{"compound": "glassy 68.2HfO2·11.7Al2O3·20.1SiO2", "method": "ML-r2SCAN with HSE06's shift", "remark": "a learned potential made the glass; this method failed a lab check", "predicted Tauc gap energy E_T [eV]": 5.75}
{"compound": "amorphous La89Hf11 oxynitride with 5% N", "method": "ML-r2SCAN with HSE06's shift", "remark": "a learned potential made the glass; this method failed a lab check", "predicted Tauc gap energy E_T [eV]": 3.81}
{"compound": "glassy Si0.62Sr0.38O1.433N0.125", "method": "ML-r2SCAN with HSE06's shift", "remark": "a learned potential made the glass; this method failed a lab check", "predicted Tauc gap energy E_T [eV]": 5.69}
{"compound": "glassy 50SiO2·50TiO2", "method": "ML-r2SCAN with HSE06's shift", "remark": "a learned potential made the glass; this method failed a lab check", "predicted Tauc gap energy E_T [eV]": 4.52}
{"compound": "glassy 83HfO2·6.4Al2O3·10.6ZrO2", "method": "ML-r2SCAN with HSE06's shift", "remark": "a learned potential made the glass; this method failed a lab check", "predicted Tauc gap energy E_T [eV]": 5.43}
{"compound": "amorphous Al37Ti28Ta21Si14 oxide", "method": "ML-r2SCAN with HSE06's shift", "remark": "a learned potential made the glass; this method failed a lab check", "predicted Tauc gap energy E_T [eV]": 4.40}
{"compound": "glassy 88SiO2·12HfO2", "method": "ML-r2SCAN with HSE06's shift", "remark": "a learned potential made the glass; this method failed a lab check", "predicted Tauc gap energy E_T [eV]": 6.64}
{"compound": "amorphous B62Al27P6Ge5 oxide", "method": "ML-r2SCAN with HSE06's shift", "remark": "a learned potential made the glass; this method failed a lab check", "predicted Tauc gap energy E_T [eV]": 6.46}
{"compound": "glassy Ge46Te23S31", "method": "ML-r2SCAN with HSE06's shift", "remark": "a learned potential made the glass; this method failed a lab check", "predicted Tauc gap energy E_T [eV]": 0.67}
{"compound": "glassy 67.5ZrO2·32.5Ta2O5", "method": "ML-r2SCAN with HSE06's shift", "remark": "a learned potential made the glass; this method failed a lab check", "predicted Tauc gap energy E_T [eV]": 4.79}
{"compound": "glassy 57GeO2·43MgO", "method": "ML-r2SCAN with HSE06's shift", "remark": "a learned potential made the glass; this method failed a lab check", "predicted Tauc gap energy E_T [eV]": 4.16}
{"compound": "amorphous Si48Ba26P26 oxide", "method": "ML-r2SCAN with HSE06's shift", "remark": "a learned potential made the glass; this method failed a lab check", "predicted Tauc gap energy E_T [eV]": 6.81}
{"compound": "amorphous Hf65La20Zr15 oxide", "method": "ML-r2SCAN with HSE06's shift", "remark": "a learned potential made the glass; this method failed a lab check", "predicted Tauc gap energy E_T [eV]": 5.39}
{"compound": "glassy Si0.86B0.14O1.654N0.184", "method": "ML-r2SCAN with HSE06's shift", "remark": "a learned potential made the glass; this method failed a lab check", "predicted Tauc gap energy E_T [eV]": 6.54}
{"compound": "amorphous Al36Nb32Pb32 oxide", "method": "ML-r2SCAN with HSE06's shift", "remark": "a learned potential made the glass; this method failed a lab check", "predicted Tauc gap energy E_T [eV]": 3.96}
{"compound": "amorphous Si24Te41Se35", "method": "ML-r2SCAN with HSE06's shift", "remark": "a learned potential made the glass; this method failed a lab check", "predicted Tauc gap energy E_T [eV]": 1.18}
{"compound": "amorphous Si68Sb9Te23", "method": "ML-r2SCAN with HSE06's shift", "remark": "a learned potential made the glass; this method failed a lab check", "predicted Tauc gap energy E_T [eV]": 0.88}
{"compound": "glassy 84.2HfO2·9.3Y2O3·6.6SiO2", "method": "ML-r2SCAN with HSE06's shift", "remark": "a learned potential made the glass; this method failed a lab check", "predicted Tauc gap energy E_T [eV]": 5.55}
{"compound": "glassy Si0.63Mg0.37O1.226N0.269", "method": "ML-r2SCAN with HSE06's shift", "remark": "a learned potential made the glass; this method failed a lab check", "predicted Tauc gap energy E_T [eV]": 5.56}
{"compound": "glassy Bi0.58Al0.42O1.11N0.26", "method": "ML-r2SCAN with HSE06's shift", "remark": "a learned potential made the glass; this method failed a lab check", "predicted Tauc gap energy E_T [eV]": 2.97}
{"compound": "glassy 71SiO2·19.4Y2O3·9.7Al2O3", "method": "ML-r2SCAN with HSE06's shift", "remark": "a learned potential made the glass; this method failed a lab check", "predicted Tauc gap energy E_T [eV]": 6.48}
{"compound": "amorphous La71Si16Hf7Al6 oxide", "method": "ML-r2SCAN with HSE06's shift", "remark": "a learned potential made the glass; this method failed a lab check", "predicted Tauc gap energy E_T [eV]": 5.41}
{"compound": "amorphous Al56Ca30Si14 oxide", "method": "ML-r2SCAN with HSE06's shift", "remark": "a learned potential made the glass; this method failed a lab check", "predicted Tauc gap energy E_T [eV]": 5.75}
{"compound": "glassy Hf34Te28Se38", "method": "ML-r2SCAN with HSE06's shift", "remark": "a learned potential made the glass; this method failed a lab check", "predicted Tauc gap energy E_T [eV]": 1.79}